# Values estimated by a neural network for possibly hypothetical materials

ML-r²SCAN+rVV10 gives Fm-3m Cu (111) on top of P-43m Cu3TaSe4 (110) an interface dipole (ID) of 0.66 eV.
ML-r²SCAN+rVV10 gives Fm-3m Au (100) on top of Pnma SrAl2O4 (100) an interface dipole (ID) of 1.53 eV.
ML-r²SCAN+rVV10 gives I4_1/amd LuVO4 (100) on top of R3m Sb2TeSe2 (0001), coincidence cell 2 an interface dipole (ID) of 0.34 eV.
ML-r²SCAN+rVV10 gives R-3m NaScO2 (0001) on top of I4/mmm Rb2HgO2 (001) an interface dipole (ID) of 0.07 eV.
ML-r²SCAN+rVV10 gives Fm-3m SnTe (110) on top of Pn-3m Cu2O (110) an interface dipole (ID) of 0.11 eV.
ML-r²SCAN+rVV10 predicts that Fm-3m CsF(100) on P63mc GaN(10-10) has an interface dipole (ID) of -3.07 eV.
ML-r²SCAN+rVV10 gives P-42_1m AgYTe2 (100) on top of P-4m2 InGaSb2 (100) [zincblende (110)], coincidence cell 2 an interface dipole (ID) of 0.68 eV.
ML-r²SCAN+rVV10 gives P6_3mc BeO (10-10) on top of R-3m LaCuO2 (11-20), coincidence cell 2 an interface dipole (ID) of 1.52 eV.